About these data: all values are estimated by a machine-learned model of the named method and are neither calculated nor measured. Some random noise has been added.

Turning to an interface between Sc3Si5 and Ge(001) containing a single C interstitial (remark: an idealized interface), the estimated r2SCAN segregation energy amounts to -2.46 eV.
Going by estimated HSE06, the binding energy (energy released when two neutral defects form a neutral pair) for one Ba atom in place of a host B atom as a nearest neighbour of the V_B defect in cubic BN should be about 3.2 eV.
Result for one Li atom in an interstitial position paired with substitutional Sr on the Si site at nearest-neighbour distance in silicon (remark: all defects neutral), estimated HSE06 level, defect-pair binding energy: 1.8 eV.
Note that the estimated r2SCAN energy of segregation (dopant at the optimal interface site minus dopant in the semiconductor) for the TaIr3/Si(001) heterointerface hosting one Be atom in place of a host Si atom (remark: an idealized interface) is -2.1 eV.
For the defect-pair binding energy for the C-on-O substitution with one N atom in place of a host O atom as its nearest neighbour in monoclinic HfO2 (remark: all defects neutral), the estimated HSE06 value is 2.1 eV.
Within estimated HSE06, the complex binding energy (sum of the two neutral formation energies minus that of the neutral pair) for interstitial H and the Ru_i defect in adjacent positions in the Al2O3 (C2/m) lattice comes to about 1.96 eV.
The estimated HSE06 number for the binding energy (cost of moving the two defects far apart, all species neutral) of a single Hf interstitial immediately neighbouring the Al-on-W substitution in WS2 (P63/mmc) is 1.7 eV.
Using estimated r2SCAN, we find that the bulk-to-interface segregation energy for Be substituting for Si at the interface that Si(111) forms with TiCr2 (remark: an idealized interface) is -1.9 eV.
Within estimated HSE06, the pairing energy (isolated neutral defects minus neutral pair, positive if bound) for SiGe (F-43m) with the N_i defect sitting right next to As substituting for Ge comes to 1.30 eV.
Density functional theory with estimated r2SCAN puts the segregation energy (dopant energy at the best interface site minus that inside the semiconductor) for an interstitial Zn atom at the interface of SiGe(110) with an overlayer of Cd (remark: an idealized interface) at -1.85 eV.
Within the estimated r2SCAN approximation, the relaxed separation energy per unit area for the Pd(111)/SrSnO3(001) (orthorhombic perovskite structure) junction incorporating 5.4 atoms of Cr per square nanometre (remark: not checked against measurements) takes the value 2.19 J/m2.
At the estimated r2SCAN level, the interfacial segregation energy for one Al atom in an interstitial position in the interfacial region of BaGe/Si(111) (remark: an idealized interface) is -0.93 eV.
For the dopant-decorated vacancy NC2V in silicon, the vacancy-dopant cluster binding energy (amount by which the neutral cluster lies below all its isolated neutral parts) at the estimated HSE06 level of theory is 3.4 eV.
Property: binding energy; system: an empty O lattice site and the Bi-on-O substitution in adjacent positions in the HfSiO4 lattice (remark: all defects neutral); estimated HSE06 value: 4.2 eV.
Density functional theory with estimated HSE06 puts the neutral-interstitial binding energy for Al at an interstitial site added to a vacant site bordered by one P in substitutional positions in germanium at about 5.33 eV.
For an extra W atom between lattice sites immediately neighbouring interstitial Li in ZnTe (F-43m), we find the estimated HSE06 pair binding strength (energy by which the neutral pair lies below its separate neutral constituents) to be 0.64 eV.
